ML estimates for real and hypothetical materials:

ML-r²SCAN gives Ti5Au2 (I4/mmm, tetragonal) a bulk modulus of 139 GPa.
an ML model of a dielectric-dependent hybrid + spin-orbit coupling gives the junction between BaHf0.5Ti0.5O3 and LaAl0.25Sc0.75O3, strained to Ba0.5Pb0.5Sn0.5Ti0.5O3 (001) (remark: this method failed a lab check) a hole barrier from the first layer into the second of -0.10 eV.